Values estimated by a neural network (not simulated directly)

- monoclinic ordered Cs0.5Rb0.5ReO4 in P2_1/m, interstitial H atom (H_i): ML-r2SCAN with HSE06 band edges (remark: further charges may be stable) E(1+/0) - E_VBM 3.73 eV
- orthorhombic MgSiAsP in I2_12_12_1, Si-site vacancy (VSi): ML-r2SCAN with HSE06 band edges (remark: further charges may be stable) E(1+/0) - E_VBM 0.76 eV
- orthorhombic Be3GeO in Pnma, O-site vacancy (VO): ML-DD-RSH-CAM (remark: further charges may be stable) E(1+/0) - E_VBM 0.33 eV
- orthorhombic SrFe4O7 in Pmn2_1, Cl substituting for O (ClO): ML-r2SCAN with HSE06 band edges (remark: further charges may be stable) E(1+/0) - E_VBM 2.98 eV
- monoclinic InPbCaNaSe4 in C2/c, Se-site vacancy (VSe): ML-DD-RSH-CAM (remark: further charges may be stable) E(1+/0) - E_VBM 0.95 eV
- hexagonal BaLiAs in P-6m2, Fe substituting for Li (FeLi): ML-r2SCAN+rVV10 with HSE06 band edges (remark: further charges may be stable) E(1+/0) - E_VBM 0.89 eV
- monoclinic V2CuO6 in C2/m, antisite vanadium on the Cu sublattice: ML-DD-RSH-CAM (remark: further charges may be stable) E(1+/0) - E_VBM 2.89 eV
- tetragonal Mg3CaSiN4 in I4_1/a, Co substituting for Mg (CoMg): ML-r2SCAN with HSE06 band edges (remark: further charges may be stable) E(1+/0) - E_VBM 1.20 eV
- In2AsP in R3m, P vacancy: ML-DD-RSH-CAM (remark: further charges may be stable) E(1+/0) - E_VBM 0.69 eV
- orthorhombic ordered CdTe0.25Se0.75 in Pmm2, Zr substituting for Cd (ZrCd): ML-HSE (remark: further charges may be stable) E(1+/0) - E_VBM 1.25 eV
- InAlSb2 in P-4m2, interstitial Sb: ML-HSE (remark: further charges may be stable) E(1+/0) - E_VBM 0.50 eV
- Na2Se in Fm-3m, F on Se's site: ML-DD-RSH-CAM (remark: further charges may be stable) E(1+/0) - E_VBM 3.47 eV
- trigonal ordered Ga0.5Al0.5N in P3m1, Si substituting for Al (SiAl): ML-DD-RSH-CAM (remark: further charges may be stable) E(1+/0) - E_VBM 4.89 eV
- GeTe in R3m, Al on Ge's site: ML-HSE (remark: further charges may be stable) E(1+/0) - E_VBM 0.29 eV
- orthorhombic CrMgLuS4 in Imma, antisite S on the Lu sublattice (SLu): ML-HSE (remark: further charges may be stable) E(1+/0) - E_VBM 0.91 eV
- tetragonal Ga2TeS4 in I4/m, H substituting for S (HS): ML-r2SCAN+rVV10 with HSE06 band edges (remark: further charges may be stable) E(1+/0) - E_VBM 0.94 eV